an ML model of a dielectric-dependent hybrid + SOC gives the Y0.5Bi0.5Ga0.25Lu0.75O3/AgTaO3 heterojunction grown on NaSbO3(001) (remark: this method failed a lab check) a valence band discontinuity ΔEv (positive if higher in Y0.5Bi0.5Ga0.25Lu0.75O3) of 0.58 eV.
ML-DFT-r2SCAN predicts that non-crystalline Al0.61Si0.39O1.15N0.363 (remark: a learned potential made the glass) has an estimated band gap (tail states included) of 3.49 eV.